Machine-learning estimates, not calculations

ML-HSE06 predicts that Al on C's site next to N on C's site in 3C-SiC [F-43m] has an association energy for Al_C(-1) + N_C(+1) → Al_C–N_C(0) of 0.71 eV.
ML-estimated HSE06 predicts that one Na atom in place of a host In atom next to Ga on the P sublattice in zinc-blende InP has a binding energy for Ga_P(+1) + Na_In(-2) → Ga_P–Na_In(-1) of 1.22 eV.
surrogate HSE06 gives the 1NN complex of interstitial Cl with an interstitial Be atom in CaF2 [Fm-3m] an energy gain upon Be_i(+2) + Cl_i(-1) → Be_i–Cl_i(+1) of 1.97 eV.
ML-estimated HSE06 predicts that the H_i defect with a single Be atom replacing Sn as its nearest neighbour in romarchite (SnO) has an association energy for Be_Sn(-2) + H_i(+1) → Be_Sn–H_i(-1) of 1.21 eV.
ML-HSE06 gives the first-neighbour pair formed by the Cr_i defect and an interstitial C atom in cubic diamond (C) a binding energy of the complex formed via C_i(-1) + Cr_i(0) → C_i–Cr_i(-1) of 5.62 eV.
ML-predicted HSE06 gives Cd on In's site next to a vacancy of As in CuAu-type InGaAs2 (an ordered alloy) a defect-pair binding energy for Cd_In(-1) + v_As(+1) + 2 h⁺ → Cd_In–v_As(+2) of 0.67 eV.
ML-estimated HSE06 gives the Ba_Zr-Sc_Zr pair in m-ZrO2 (remark: shallow levels aren't counted) a transition level above valence band (0/-1) of 0.91 eV.
ML-HSE06 gives Te on the O sublattice paired with B occupying one Si site at nearest-neighbour distance in α-quartz SiO2 a binding energy, neutral complex from neutral partners of 3.08 eV.
ML-estimated HSE06 predicts that one Sc atom in place of a host Si atom with Hf occupying one Si site as its nearest neighbour in β-Si3N4 (remark: shallow levels aren't counted) has a -1/-2 level relative to the VBM of 5.06 eV.
ML-estimated HSE06 gives interstitial Li paired with a Na atom at an interstitial site in diamond cubic Si [Fd-3m] (remark: shallow levels aren't counted) a thermodynamic charge transition level (+2/0) from the valence band of 0.98 eV.
ML-predicted HSE06 predicts that a complex of an In atom occupying an Al site and a Li interstitial in wurtzite AlN has a fixed-charge binding energy for In_Al(0) + Li_i(-1) → In_Al–Li_i(-1) of 0.81 eV.
ML-r2SCAN predicts that diffusing N interstitials in the +1 charge state in AlAs (zinc-blende) has a hopping barrier for long-range diffusion of 1.66 eV.
ML-estimated HSE06 gives Ga on Zn's site next to Ge on Zn's site in wurtzite ZnO [P63mc] a binding energy at E_F = the conduction band's bottom of -0.02 eV.
ML-HSE06 predicts that C occupying one Ga site as a nearest neighbour of Mo at a site normally held by Ga in β-Ga2O3 (remark: shallow levels aren't counted) has an energy of the +2/+1 transition above the valence band top of 2.98 eV.
ML-estimated r2SCAN gives Li substituting Ga and migrating via a Ga vacancy carrying total charge -5 in zinc-blende GaAs a migration barrier of 1.82 eV.
ML-predicted HSE06 predicts that Al on In's site next to Ca on In's site in crystalline InGaZnO4, with Ga and Zn ordered in rows has a binding energy associated with Al_In(0) + Ca_In(0) → Al_In–Ca_In(0) of 0.29 eV.
ML-estimated HSE06 gives Cl on Se's site next to Sr on W's site in 2H-WSe2 [P63/mmc] a binding energy (Fermi level at the conduction band's bottom) of 1.81 eV.
estimated HSE06 predicts that Mg substituting for Si adjacent to substitutional Sr on the Si site in hafnon, HfSiO4 has a binding energy of the complex formed via Mg_Si(-2) + Sr_Si(-2) → Mg_Si–Sr_Si(-4) of -1.23 eV.
ML-r2SCAN predicts that O_Ag–V_Ag pair in Ag (fcc) has an activation energy for migration of 0.49 eV.
estimated HSE06 gives N on the O sublattice in the first coordination shell of one Cl atom in an interstitial position in tetragonal SrTiO3 [I4/mcm] a binding energy at E_F = the host's own trapped hole's level of -0.08 eV.
ML-HSE06 gives Sc occupying one Al site and one La atom in place of a host Al atom on neighbouring sites in α-Al2O3 (remark: shallow levels aren't counted) a thermodynamic 0/-2 level above the valence band of 7.73 eV.
ML-predicted r2SCAN gives Cl_i [+1] in bixbyite Y2O3 a rate-limiting migration barrier of 1.63 eV.
ML-estimated HSE06 predicts that substitutional S on the Ge site and a single Al atom replacing Ge side by side in SiGe, ordered as zinc blende (the real alloy is random) (remark: shallow levels aren't counted) has a E(+1/0) − E_VBM of 0.86 eV.
surrogate HSE06 predicts that Be on Ge's site next to a vacancy of Ge in rutile GeO2 has a complex binding energy, Be_Ge(+1) + v_Ge(0) → Be_Ge–v_Ge(+1) of 1.69 eV.
estimated HSE06 gives Cd on Zr's site next to N on O's site in HfZrO4 [Pc] (an ordered alloy) a binding energy (positive if they attract) (Cd_Zr(-1) + N_O(+4) → Cd_Zr–N_O(+3)) of 3 eV.
estimated HSE06 predicts that migration of interstitial phosphorus in MoS2 [P63/mmc] (bulk 2H, charge +1) has a migration barrier of 0.87 eV.
ML-estimated DFT-r2SCAN gives vanadium migration by the interstitial mechanism in Ge [Fd-3m] (diamond-cubic, charge 0) a migration barrier of 0.96 eV.
estimated HSE06 predicts that one K atom in place of a host B atom as a nearest neighbour of Si substituting for N in bulk hexagonal BN has a binding energy associated with K_B(-2) + Si_N(-1) → K_B–Si_N(-3) of -0.45 eV.
ML-predicted HSE06 predicts that the nearest-neighbour pair of F substituting for O and an interstitial Cu atom in rutile (TiO2) has a binding energy (positive if they attract) (F_O(+1) + Cu_i(+3) → F_O–Cu_i(+4)) of -0.1 eV.
ML-estimated DFT-r2SCAN gives vanadium hopping between interstitial positions in orthorhombic disilicon dinitride oxide (charge state 0) a migration barrier of 0.55 eV.
surrogate HSE06 predicts that a nearest-neighbor pair of a Ni_i interstitial and a missing Hf atom in m-HfO2 (remark: shallow levels aren't counted) has a ε(-1/-2) above the valence band maximum of 1.97 eV.
ML-estimated HSE06 gives the interstitial Ge atom in the -2 charge state in zinc-blende BAs a migration enthalpy of 1.6 eV.